crystal; symmetry; method; formation energy per atom [eV per atom]
CaInSn; P-6m2, hexagonal; ML-DFT-r2SCAN; -0.48